A machine-learned model estimated all of the following values to approximate the stated functional; they are not calculations or measurements. Some random noise has been added.

Note on a film of In(101) on B-terminated TaB2(0001) (aluminium diboride type) with titanium at a coverage of 1/4 ML at the interface (remark: not checked against measurements): work of adhesion (energy per area to part the interface into relaxed surfaces, leaving the impurity where the energy is lower) with ML-r2SCAN meta-GGA is 1.30 J/m².
What does ML-r²SCAN+rVV10 give for the relaxed work of adhesion of the interface between Co(0001) and La2SiO5(100) (X1 oxyorthosilicate type) containing 6.7 atoms/nm² of oxygen (remark: this method failed a lab check: a work of adhesion's change between two substrates)? 0.8 J/m².
What does ML-HSE06 hybrid DFT give for the binding energy (positive if they attract) (between neutral defects) of a P–Au defect pair (P_O–Au_i) in bromellite (BeO)? 2.16 eV.
With ML-HSE06 hybrid DFT, the pair binding energy (energy of the isolated neutral defects minus that of the neutral pair) for a pair of adjacent defects in single-layer MoTe2 comprising a single aluminum atom replacing Te and the titanium adatom is 1.2 eV.
ML-r²SCAN+rVV10 predicts the work of separation (relaxed separated slabs minus the joined interface, per unit area, with the impurity on its preferred side) for W(110) in contact with CaZrO3(001) (orthorhombic perovskite type) across an interface containing sulfur at 1/2 monolayer coverage (remark: this method failed a lab check: a work of adhesion's change between two substrates) to be about 0.5 J/m².
For reference, the ML-r2SCAN meta-GGA work of separation (relaxed separated slabs minus the joined interface, per unit area, with the impurity on its preferred side) for an interface holding sulfur at a dose of 1.4e15 cm^-2 between Ir(111) and Ru-terminated RuSi(111) (caesium chloride type) (remark: not checked against measurements) is about 1.6 J/m².
Property: E_bind for neutral pair from neutral constituents (energy released on pairing); system: Fe on La's site next to interstitial C in rhombohedral LaAlO3 (R-3c); ML-HSE06 hybrid DFT value: 3.7 eV.
Within the ML-HSE06 hybrid DFT approximation, the pair binding energy (neutral defects, energy cost of separating the pair) for the Au–Te complex (Au_Ga–Te_As) in cubic gallium arsenide takes the value 1.23 eV.
For a system consisting of the Ni–Al complex (Ni<sub>i</sub>–Al<sub>i</sub>) in cuprite Cu<sub>2</sub>O, the ML-HSE06 hybrid DFT pair binding energy for neutral pair from neutral constituents (positive means attraction) is 1.8 eV.
For the interface segregation energy (lowest-energy interface site minus semiconductor bulk site) of an interstitial scandium atom at the a-Lu0.8Nb0.2O1.7/Ge(001) interface (remark: an idealized interface; a learned potential made the glass), ML-r2SCAN meta-GGA yields -5.25 eV.
Our ML-r2SCAN meta-GGA estimate of the relaxed work of separation (impurity left on the energetically preferred surface) for TiAl(101) bonded to PtCoO2(01-12) (delafossite type) with hydrogen at 10.1 atoms per nm² in between (remark: not checked against measurements) is 2.00 J/m².
The value we adopt for the ML-r2SCAN meta-GGA minimum segregation energy (interface minus semiconductor interior, at the most favourable site) of CoSi on Ge(111) with cobalt at an interstitial site at the interface (remark: an idealized interface) is about -2.5 eV.
For a system consisting of a single silver interstitial where La meets Si(110) (remark: an idealized interface), the ML-r2SCAN meta-GGA dopant segregation energy (positive if the dopant prefers the semiconductor interior to every interface site) is -1.6 eV.
Here the binding energy (positive if they attract) (between neutral defects) for the Re_Si-In_Si associate in silicon-I is given by ML-HSE06 hybrid DFT as -0.06 eV.
In this work, the complex binding energy for neutral pair from neutral constituents (energy cost of separating the pair) for C on Ge's site next to Mo on Ge's site in diamond-cubic Ge (Fd-3m) at the ML-HSE06 hybrid DFT level is 1.0 eV.
Note that the ML-HSE06 hybrid DFT binding energy of the complex (neutral defects, positive = bound) for the complex formed by a chlorine atom occupying a nitrogen lattice site and a lithium atom occupying a boron lattice site (ClN–LiB) in hexagonal BN is 8.3 eV.
